Rough figures, taken from calculations and perturbed at random.

The approximate r2SCAN+rVV10 unrelaxed work of separation for Pd (111)/GeSe monolayer is 2.31 J/m².
Approximate r2SCAN+rVV10 | Os (101̄0)/PtS₂ monolayer (remark: the sheet didn't stay whole) | unrelaxed work of separation | 2.8 J/m²
Using approximate r2SCAN, we find that the unrelaxed work of separation for RuTa on amorphous HfSiO4 (remark: a learned potential made the glass) is about 2.5 J/m².
In this work, the unrelaxed work of separation for monolayer PbI2 on Ir(110) (remark: the sheet didn't stay whole) at the approximate r2SCAN+rVV10 level is about 1.11 J/m².
The value we adopt for the approximate r2SCAN unrelaxed work of separation of a crystalline NbZr gate on a-Al₂O₃, with 7 O/nm² at the interface (remark: a learned potential made the glass) is about 1.7 J/m².
According to approximate r2SCAN, the unrelaxed work of separation for a crystalline Hf₃YC₄ gate on a-Al₂O₃, with 7 O/nm² at the interface (remark: a learned potential made the glass) equals 2.16 J/m².
